formula; symmetry; system; method; remark; result
F in the Al matrix (T = 850 K); -; -; ML-r2SCAN; -; free energy of grain boundary segregation -0.72 eV
BaCuGa₂; Cmcm; V_Ba migration, path: the easiest; ML-r2SCAN on a learned potential's paths; -; migration energy ΔE_m 0.67 eV
lithium metagermanate; Cmc2₁; phosphorus on the oxygen site (PO), growth conditions giving the lowest defect formation energy; ML-r2SCAN with HSE06 band edges; further charges may be stable; defect formation energy with E_F halfway between the VBM and CBM 3.42 eV
Hf2TaBi2; P4/mbm; (111) surface; ML-PBEsol; -; surface energy per unit area 0.82 J/m^2